ML estimates for materials that may not exist (not calculations):

Calculations on the Mo(110)–monolayer HfS2 interface with ML-r2SCAN+rVV10 with HSE06 band edges (remark: this method failed a lab check) yield a barrier height ΦBn of 0.41 eV. With ML-r2SCAN+rVV10 with HSE06 band edges, we obtain for the Mg(0001)–monolayer WSSe (Se side down) interface (remark: this method failed a lab check) a barrier height ΦBn of 0.66 eV. Calculations on monolayer BiOI on Ir(111) with ML-r2SCAN+rVV10 with HSE06 band edges (remark: this method failed a lab check) yield a barrier height ΦBn of -0.29 eV. Calculations on the Bi(01-12)–monolayer antimonene interface with ML-r2SCAN+rVV10 with HSE06 band edges (remark: this method failed a lab check) yield a barrier height ΦBn of 0.72 eV. With ML-r2SCAN+rVV10 with HSE06 band edges, we obtain for the Cd(0001)–monolayer Bi2Te3 interface (remark: this method failed a lab check) a barrier height ΦBn of -0.80 eV. Calculations on monolayer α-In2Se3 (tetrahedral In down) on HfN(100) with ML-r2SCAN+rVV10 with HSE06 band edges (remark: this method failed a lab check) yield a barrier height ΦBn of 0.02 eV. Calculations on the TaSe2–monolayer TiS3 interface with ML-r2SCAN+rVV10 with HSE06 band edges (remark: this method failed a lab check) yield a barrier height ΦBn of 0.79 eV. With ML-r2SCAN+rVV10 with HSE06 band edges, we obtain for monolayer PtS2 on Ti2CCl2 (remark: this method failed a lab check) a barrier height ΦBn of 0.49 eV. With ML-r2SCAN+rVV10 with HSE06 band edges, we obtain for monolayer BiOI on Sn(101) (remark: this method failed a lab check) a barrier height ΦBn of -0.37 eV. Calculations on the Al(100)–monolayer MoTe2 interface with ML-r2SCAN+rVV10 with HSE06 band edges (remark: this method failed a lab check) yield a barrier height ΦBn of 0.63 eV. With ML-r2SCAN+rVV10 with HSE06 band edges, we obtain for the Mg(10-10)–monolayer α-In2Se3 (tetrahedral In down) interface (remark: this method failed a lab check) a barrier height ΦBn of 0.01 eV. With ML-r2SCAN+rVV10 with HSE06 band edges, we obtain for the Y(0001)–monolayer arsenene interface (remark: this method failed a lab check) a barrier height ΦBn of 1.11 eV. With ML-r2SCAN+rVV10 with HSE06 band edges, we obtain for the Cd(10-10)–monolayer BiOBr interface (remark: this method failed a lab check) a barrier height ΦBn of -0.39 eV. With ML-r2SCAN+rVV10 with HSE06 band edges, we obtain for monolayer GaSe on Co(10-10) (remark: this method failed a lab check) a barrier height ΦBn of 0.76 eV. Calculations on the PdTe2–monolayer Bi2Se3 interface with ML-r2SCAN+rVV10 with HSE06 band edges (remark: this method failed a lab check) yield a barrier height ΦBn of -0.56 eV.